Neural-network predictions.

We ran ML-r2SCAN meta-GGA on the (101) face of Hg2SnS4 (space group I-42m) (from the bulk band edges) and found that its ionisation energy is 6.38 eV.
When the (20-1) surface of Bi2ZnO4 (space group C2/m) (from the bulk band edges) is calculated with ML-HSE06 hybrid DFT, the ionisation energy is 5.98 eV.
We ran ML-r²SCAN+rVV10 on the (201) face of Ba3InSb3 (space group Cmce) (from the bulk band edges) and found that its ionisation energy is 3.37 eV.
When the (001) face of TlIn3Se5 (space group C2/m) (from the bulk band edges) is calculated with ML-HSE06 hybrid DFT, the ionisation energy is 5.75 eV.
When the (001) face of Ba2S5 (space group P2_12_12_1) (from the bulk band edges) is calculated with ML-r²SCAN+rVV10, the ionisation energy is 5.26 eV.
When the (001) surface of CuSeO4 (space group P-1) (from the bulk band edges) is calculated with ML-HSE06 hybrid DFT, the ionisation energy is 9.39 eV.
When the (100) face of Ba2MgB2Se6 (space group C2/m) (from the bulk band edges) is calculated with ML-r2SCAN meta-GGA, the ionisation energy is 4.87 eV.
We ran ML-r2SCAN meta-GGA on the (001) face of Mg2Tl4V2CO11 (space group P2_1/m) (from the bulk band edges) and found that its ionisation energy is 5.82 eV.
When the (100) surface of Ba2PdF6 (space group Cmce) (from the bulk band edges) is calculated with ML-r2SCAN meta-GGA, the ionisation energy is 6.91 eV.
We ran ML-HSE06 hybrid DFT on the (0001) face of Sr3N2 (strontium nitride) (space group R-3c) (from the bulk band edges) and found that its ionisation energy is 2.54 eV.
We ran ML-HSE06 hybrid DFT on the (001) surface of C17H17N3OS (space group P-1) (from the bulk band edges) and found that its ionisation energy is 5.64 eV.
We ran ML-HSE06 hybrid DFT on the (0001) face of Na4V2O7 (space group P-3m1) (from the bulk band edges) and found that its ionisation energy is 6.38 eV.